Estimates, from a fitted model

Figure 3. Structure of Tb2CaO4, whose ML-estimated highest optical phonon frequency is 606 cm⁻¹.
Figure 3. Structure of Rb5Mg0.8Pb1.2O6 (P-31m, no. 162), whose ML-estimated smallest direct gap is 3.04 electronvolts.